The following values are all machine-learning estimates of the named functional's results, rather than calculations or measurements. Some random noise has been added.

The short answer is that the ML-r2SCAN dopant segregation energy for a substitutional Sn atom placed at the HfRu (relaxed from COD 1538250)-on-Si(001) interface (remark: an idealized interface) is -0.3 eV.
The ML-r2SCAN result for the interfacial dopant segregation energy of substitutional N at the interface of Pt2Si on Si(111) (remark: an idealized interface) is about 0.68 eV.
If ML-r2SCAN is used for an interstitial Au atom located at the Si(110)/Cu boundary (remark: an idealized interface), the resulting energy of segregation (dopant at the optimal interface site minus dopant in the semiconductor) is -2.0 eV.
For a system consisting of substitutional Ge at the plane of contact between HfN and Si(111) (remark: an idealized interface), the ML-r2SCAN interface segregation energy is -0.05 eV.
We report the ML-r2SCAN segregation energy per dopant atom for the W interstitial placed at the La-on-Si(001) interface (remark: an idealized interface) as about -2.1 eV.
The dopant segregation energy (best interface site relative to the semiconductor interior, negative if the interface is preferred) for the Te-on-Si substitution at the interface of SiGe(001) with an overlayer of ReSi (remark: an idealized interface), according to ML-r2SCAN, is about -2.3 eV.
The entry for Zn on a host lattice site at the Yb3Ge5/Ge(111) interface (remark: an idealized interface) records the ML-r2SCAN solute segregation energy (energy with the dopant at its preferred interface site less that with it in the semiconductor) as about -0.32 eV.
Within the ML-r2SCAN approximation, the segregation energy (dopant energy at the best interface site minus that inside the semiconductor) for an interface between VGe2 and Si(110) containing interstitial Na (remark: an idealized interface) takes the value -2.41 eV.
Going by ML-r2SCAN, the segregation energy (negative when the best interface site is more stable than a site inside the semiconductor) for the Sb/Ge(110) interface with the Se-on-Ge substitution (remark: an idealized interface) should be -1.55 eV.
For the minimum segregation energy (interface minus semiconductor interior, at the most favourable site) of the Al (fcc)/Ge(001) interface with the W interstitial (remark: an idealized interface), ML-r2SCAN yields -4.3 eV.
In ML-r2SCAN, the dopant segregation energy (best interface site relative to the semiconductor interior, negative if the interface is preferred) associated with a substitutional Al atom at the buried interface of NbCrN (relaxed from COD 1528599)-covered Si(001) (remark: an idealized interface) is -1.2 eV.
For reference, the ML-r2SCAN interfacial segregation energy (energy at the preferred interface site, taking the semiconductor interior as zero) for interstitial Mo at the boundary between Si(110) and a film of NbB2 (remark: an idealized interface) is -1.21 eV.
For the segregation energy (energy change on moving the dopant from inside the semiconductor to its most stable interface site) for the Nb_i defect at the interface of Ta2B (relaxed from COD 1511330) on Si(001) (remark: an idealized interface), the ML-r2SCAN value is -2.12 eV.
